Machine-learning estimates for real and hypothetical materials

crystal; functional; remark; result
interface of GaAs1−xPx (x = 0.125) with InxAl1−xAs (x = 0.1875) grown on GaP0.5Sb0.5(001); ML-HSE06 + SOC; this method failed a lab check; hole barrier from GaAs0.875P0.125 into In0.1875Al0.8125As 0.50 eV
interface of InxGa1−xSb (x = 0.5) with AlxGa1−xSb (x = 0.125) grown on GaSb(001); ML-HSE06 + SOC; this method failed a lab check; hole barrier from In0.5Ga0.5Sb into Al0.125Ga0.875Sb 0.21 eV
interface of In0.4375Ga0.5625As0.6875P0.3125 with InxAl1−xAs (x = 0.5625) grown on InAs(001); ML-HSE06 + SOC; this method failed a lab check; hole barrier from In0.4375Ga0.5625As0.6875P0.3125 into In0.5625Al0.4375As 0.24 eV
interface of CdSe1−xTex (x = 0.9375) with AlSb grown on CdTe(001); ML-HSE06 + SOC; this method failed a lab check; hole barrier from CdSe0.0625Te0.9375 into AlSb -0.50 eV
interface of InxAl1−xAs (x = 0.0625) with AlxGa1−xAs (x = 0.125) grown on InP(001); ML-HSE06 + SOC; this method failed a lab check; hole barrier from In0.0625Al0.9375As into Al0.125Ga0.875As -0.48 eV
interface of In0.25Al0.125Ga0.625As with GaAs grown on InP(001); ML-HSE06 + SOC; this method failed a lab check; hole barrier from In0.25Al0.125Ga0.625As into GaAs -0.15 eV
InAs0.375P0.625/In0.25Al0.25Ga0.5As on In0.25Ga0.75Sb(001); ML-HSE06 + SOC; this method failed a lab check; hole barrier from InAs0.375P0.625 into In0.25Al0.25Ga0.5As -0.26 eV
In0.25Ga0.75As0.6875Sb0.3125/InAs0.0625P0.9375 on GaSb(001); ML-HSE06 + SOC; this method failed a lab check; hole barrier from In0.25Ga0.75As0.6875Sb0.3125 into InAs0.0625P0.9375 0.60 eV
interface of AlxGa1−xN (x = 0.5625) with InxAl1−xN (x = 0.1875) grown on AlN(0001); ML-HSE06 + SOC; this method failed a lab check; hole barrier from Al0.5625Ga0.4375N into In0.1875Al0.8125N -0.21 eV
GaAs/AlAs0.3125P0.6875 on Ge(110); ML-HSE06 + SOC; this method failed a lab check; hole barrier from GaAs into AlAs0.3125P0.6875 0.81 eV
interface of AlP with GaAs1−xSbx (x = 0.875) grown on InP(110); ML-HSE06 + SOC; this method failed a lab check; hole barrier from AlP into GaAs0.125Sb0.875 -1.48 eV
interface of InAs1−xPx (x = 0.625) with InSb grown on In0.5Al0.5As0.25Sb0.75(001); ML-HSE06 + SOC; this method failed a lab check; hole barrier from InAs0.375P0.625 into InSb -0.81 eV